Task: estimate the ML-r2SCAN+rVV10 result for the (1-12) surface of C20H13BrO5 in P-1 (from the bulk band edges).
Answer: IP 5.78 eV

Q: What does ML-r2SCAN give for Ba₂SrMoO₆ (0001) in R-3 (from the bulk band edges)?
A: The IP is 3.40 eV.